Estimated by a model fitted to DFT

* Rh(111)/BaMoO$_3$(110): estimated r2SCAN+rVV10 separation work 1.82 J m⁻²
* Ba$_2$HfS$_4$(001)/Cu$_2$ZnSnS$_4$(001): estimated r2SCAN+rVV10 separation work 0.73 J m⁻²
* R-3m BaNiF6(11-20) on F-43m GaN(110): estimated r2SCAN+rVV10 separation work 0.89 J m⁻²
* Ti$_5$Si$_4$(101)/SrNiF$_6$(10$\bar{1}$0): estimated r2SCAN+rVV10 (remark: this method failed a lab check: work of separation) separation work 4.18 J m⁻²
* Pt$_6$Si$_5$(001)/Nb$_2$GaC(0001): estimated r2SCAN+rVV10 separation work 4.57 J m⁻²
* P41212 Ti5Si4(100) on P42/mnm CoGa3(100): estimated r2SCAN+rVV10 separation work 3.43 J m⁻²
* YIr$_2$(110)/CaCl$_2$(010): estimated r2SCAN+rVV10 (remark: this method failed a lab check: work of separation) separation work 0.99 J m⁻²
* HfB$_2$(11$\bar{2}$0)/TbAs(100): estimated r2SCAN+rVV10 separation work 2.04 J m⁻²
* FeNi$_3$(110)/LiGa(110): estimated r2SCAN+rVV10 separation work 3.24 J m⁻²
* Ba$_2$ZnAs$_2$(010)/hexagonal BN(0001): estimated r2SCAN+rVV10 separation work 0.35 J m⁻²
* NiSi(111)/HfB$_2$(11$\bar{2}$0): estimated r2SCAN+rVV10 separation work 4.16 J m⁻²
* TiTc(111)/YH$_2$(111): estimated r2SCAN+rVV10 separation work 2.5 J m⁻²
* Pm-3m CuAu3(100) on I4/mcm TiSb2(110): estimated r2SCAN+rVV10 separation work 2.46 J m⁻²
* ZrIr$_3$(111)/Yb(111): estimated r2SCAN+rVV10 separation work 3.2 J m⁻²
* ZrB$_2$(0001)/CoSn$_2$(100): estimated r2SCAN+rVV10 separation work 2.94 J m⁻²
* Cu$_3$Sn(001)/BaCu$_2$Se$_2$(100): estimated r2SCAN+rVV10 (remark: this method failed a lab check: work of separation) separation work 1.49 J m⁻²
* P63/mmc Ti3AlC2(0001) on Fm-3m Co2MnGe(111): estimated r2SCAN+rVV10 separation work 5.01 J m⁻²
* WC(10$\bar{1}$1)/CrB(021): estimated r2SCAN+rVV10 separation work 6.04 J m⁻²
* polar orthorhombic hafnia-structured HfO$_2$(100)–Pd(001) interface: estimated r2SCAN+rVV10 (remark: this method failed a lab check: a work of adhesion's change between two substrates) ideal work of separation (W$_{sep}$) 1.36 J m⁻²
* ScSi(001)/LaRh(010): estimated r2SCAN+rVV10 separation work 1.94 J m⁻²
* Co$_2$MnSi(110)/SrF$_2$(110): estimated r2SCAN+rVV10 (remark: this method failed a lab check: work of separation) separation work 0.67 J m⁻²
* I4/mcm Nb5Ge3(110) on Fd-3m YNi2(111): estimated r2SCAN+rVV10 separation work 3.26 J m⁻²
* P-31m Ta2N(10-10) on P63/mmc Ti(10-11): estimated r2SCAN+rVV10 separation work 4.9 J m⁻²
* PdCoO$_2$(0001)/MoP$_2$(111): estimated r2SCAN+rVV10 separation work 4.38 J m⁻²
* WC(10$\bar{1}$0)/TiH$_2$(101): estimated r2SCAN+rVV10 separation work 3.64 J m⁻²
* Ge(110)/ScPtSb(110): estimated r2SCAN+rVV10 separation work 1.77 J m⁻²
* ScAl$_3$(111)/ε-GaSe(0001): estimated r2SCAN+rVV10 (remark: this method failed a lab check: work of separation) separation work 0.42 J m⁻²
* BaAgP(10$\bar{1}$0)/MgF$_2$(100): estimated r2SCAN+rVV10 separation work 0.32 J m⁻²
* HfSiS(001)/PtSi(100): estimated r2SCAN+rVV10 separation work 0.75 J m⁻²
* WSi$_2$(101)/Sc$_2$O$_2$S(0001): estimated r2SCAN+rVV10 (remark: this method failed a lab check: work of separation) separation work 0.85 J m⁻²
* MgF$_2$(101)–Cu$_3$Au(111) interface: estimated r2SCAN+rVV10 (remark: this method failed a lab check: a work of adhesion's change between two substrates) ideal work of separation (W$_{sep}$) 0.63 J m⁻²
* PtSi(011)/Pt$_2$Te$_3$(0001): estimated r2SCAN+rVV10 separation work 0.95 J m⁻²